Output of a DFT surrogate for real and hypothetical materials (not simulated directly)

ZrGe2O6 in #15, Sc_{Zr}, under the most favorable growth conditions for the defect by ML-r2SCAN with HSE06 band edges (remark: further charges may be stable) → defect formation energy of the -1 charge state for EF at the valence band edge 3.4 eV
chalcopyrite CdSiP2, Ce_{Cd}, under the most favorable growth conditions for the defect by ML-r2SCAN with HSE06 band edges (remark: further charges may be stable) → defect formation energy of the -1 charge state for EF at the valence band edge 4.9 eV
PtSi3O8 in P1, Cl on O's site, in the growth that favours it most by ML-r2SCAN with HSE06 band edges (remark: further charges may be stable) → defect formation energy of the -1 charge state for EF at the valence band edge 5.7 eV
Ca3Ga2P4 in #15, H_{i}, under the most favorable growth conditions for the defect by ML-r2SCAN with HSE06 band edges (remark: further charges may be stable) → defect formation energy of the -1 charge state for EF at the valence band edge 2.2 eV